Ga3 Pd2 Sc2 (C2/m) by ML-DFT (r2SCAN) → dielectric loss factor ε″ at 633 nm wavelength 16.2